# Predictions of a model fitted to DFT for known or invented materials (not first-principles results)

β-(AlxGa1−x)2O3 (x = 0.125)/β-Al0.25In0.5Ga1.25O3 interface on a (−201) β-In0.25Ga1.75O3 substrate by an ML model of a dielectric-dependent hybrid+SOC (remark: this method failed a lab check) -> hole barrier from the first layer into the second -0.27 eV
BaInAsSe (R-3, no. 148), (11-20)-oriented surface by ML-r²SCAN -> ionization potential 4.12 eV
In (I4/mmm), dilute S solute by ML-r²SCAN -> heat of solution from its element 0.11 eV
Be(0001) on GeO2(100) (rutile structure) by ML-r2SCAN+rVV10 with HSE06 band edges -> electron barrier -0.01 eV
AlAs0.25Sb0.75/In0.75Ga0.25As on InAs(110) by ML-HSE06+SOC (remark: this method failed a lab check) -> electron barrier from the first layer into the second -1.36 eV
Ti2CuNiC3 (P3m1, no. 156) by ML-r²SCAN -> shear modulus 106 GPa
amorphous Si68Al30Ca2 oxynitride with 58% N by ML-r2SCAN+rVV10 (remark: a learned potential made the glass) -> density 2.92 g/cm³
Rb4CeNp3Te8 (R-3m, no. 166) by ML-r2SCAN+rVV10 -> predicted band gap 0.77 eV
monolayer GeSe on NbN(100) by ML-r2SCAN+rVV10 with HSE06 band edges (remark: this method failed a lab check) -> electron barrier 0.46 eV
non-crystalline (Ta2O5)0.48(Bi2O3)0.41(Al2O3)0.11 by ML-r2SCAN with HSE06's shift (remark: a learned potential made the glass; this method failed a lab check) -> predicted Tauc gap 4.11 eV
Th4CN3 (Pm-3m) by ML-r²SCAN -> resistivity at 300 K 19.5 μΩ cm
TmTl(100) (Pm-3m)/LaBO3(011) (Pnma) contact by ML-r2SCAN+rVV10 with HSE06 band edges (remark: this method failed a lab check; 4f levels left out) -> electron barrier 1.11 eV
AgBiMgCl6 (P-31c, no. 163) by ML-r2SCAN+rVV10 -> formation energy -1.42 eV per atom
amorphous SiO2–HfO2 dielectric stack incorporating a layer of Dy–Pa–O with cation fractions of 50% Dy and 50% Pa by ML-r²SCAN (remark: a learned potential made the glass; this method failed a lab check; the HfO2 is largely crystalline) -> threshold shift -0.183 V
AlFeSiSe6S3 (C2/c, no. 15) by ML-HSE06 with spin-orbit coupling where it matters, over all directions -> mean electron effective mass 4.7 electron masses
C6H16O4SSn (P-1, no. 2), (3 0 1)-oriented surface by ML-r2SCAN+rVV10 -> surface energy 0.14 J/m²